Estimated by a model fitted to DFT

With ML-estimated HSE, we obtain for P on S's site next to Y on Mo's site in 2H-MoS2 (P63/mmc) a complex binding energy for neutral defects (positive means attraction) of 0.44 eV.
With estimated HSE, we obtain for the complex formed by a substitutional Cd impurity at the Hf site and a substitutional Mn impurity at the Hf site in m-hafnium dioxide a complex binding energy for Cd_Hf^{2-} + Mn_Hf^{0} ⇌ (Cd_Hf-Mn_Hf)^{2-} (positive means attraction) of 0.26 eV.